Formula, Symmetry, Method, Worst-axis ρ0λ [×10⁻¹⁶ Ω m²]
Ge2InLa2, No. 81, ML-DFT-r2SCAN, 36.0
Rh2TaV, No. 123, ML-DFT-r2SCAN, 14.4
LiN12, P6/mmm, ML-r2SCAN+rVV10, 152
Mg2P5Mn5, C2/m, ML-DFT-r2SCAN, 92
In6ScTe5, No. 12, ML-r2SCAN+rVV10, 46.3
La4Cr9, R-3m, ML-DFT-r2SCAN, 62
CrMn3, No. 25, ML-DFT-r2SCAN, 24.8
As4MgMn4Ni2Sc, No. 160, ML-DFT-r2SCAN, 94